Approximate values: calculated results with some random noise added.

Within the approximate HSE06 approximation, the (0/-) CTL above the VBM for Ga vacancy in wurtzite GaN (P63mc) takes the value about 1.99 eV.
System: a pair made of a Li interstitial and a Zr atom occupying a Si lattice site in alpha-quartz silicon(IV) oxide (P3_221); functional: approximate PBE0; (+/0) CTL above the VBM: about 6.54 eV.
Approximate HSE06 | a pair made of a Sn atom occupying an In lattice site and a Si atom occupying an In lattice site in InP (indium monophosphide) (remark: at or just beyond a band edge in HSE06) | (2+/+) CTL above the VBM | 0.8 eV
The approximate HSE06 value of the (+/0) CTL above the VBM for a pair made of an Y atom occupying a Zr lattice site and an Al atom occupying a Si lattice site in zircon (ZrSiO4) (remark: the host may rearrange around Al_Si–Y_Zr(+1)) is -0.12 eV.
System: a pair made of a Sc atom occupying a Hf lattice site and a N atom occupying an O lattice site in monoclinic hafnium(IV) oxide (P2_1/c) (remark: N_O–Sc_Hf(+4) has rearranged away from the named sites; N_O–Sc_Hf(+3) has rearranged away from the named sites); functional: approximate PBE0; (4+/3+) CTL above the VBM: about 1.46 eV.
The table lists the approximate PBE0 (+/0) CTL above the VBM for Ga on Mg's site next to Li on Mg's site in MgO (Fm-3m) as about 0.7 eV.
Method: approximate r2SCAN; property: (0/-) CTL above the VBM; structure: a missing O atom in monoclinic zirconium(IV) oxide (P2_1/c); value: 4.11 eV.
With the approximate r2SCAN functional, the (3-/4-) CTL above the VBM for a pair made of a Ca atom occupying an Al lattice site and a C atom occupying an Al lattice site in sapphire (aluminum(III) oxide) (remark: C_Al–Ca_Al(-4) has rearranged away from the named sites; the host may rearrange around C_Al–Ca_Al(-4); C_Al–Ca_Al(-4) may not be converged) works out to about 6.36 eV.
Approximate HSE06 puts the (3+/2+) CTL above the VBM for a pair made of a N atom occupying an O lattice site and a Ga atom occupying an Al lattice site in α-aluminum(III) oxide at 1.05 eV.
The approximate r2SCAN result for the (0/-) CTL above the VBM of As on C's site next to O on C's site in C (Fd-3m) (remark: As_C–O_C(0) has rearranged away from the named sites; As_C–O_C(-1) is lower with its parts further apart) is 3.0 eV.
Checked the approximate PBE0 (0/2-) CTL above the VBM for a pair made of a native O interstitial and a Ga atom occupying an In lattice site in c-diindium trioxide (remark: Ga_In–O_i(-2) is lower with its parts further apart; at or just beyond a band edge in HSE06) and got about 3.39 eV.
This section concerns a pair made of a Si atom occupying a Ga lattice site and a Li atom occupying a Ga lattice site in GaN (gallium mononitride), whose (+/0) CTL above the VBM in approximate HSE06 is -0.35 eV.
The (-/2-) CTL above the VBM that approximate HSE06 assigns to a pair made of a Zn atom occupying an Al lattice site and a Ca atom occupying an Al lattice site in alpha-aluminum(III) oxide is about 1.94 eV.
The approximate HSE06 prediction for the (+/-) CTL above the VBM of a pair made of a F interstitial and a Ti atom occupying a Si lattice site in 4H-carborundum (P6_3mc) is 1.09 eV.
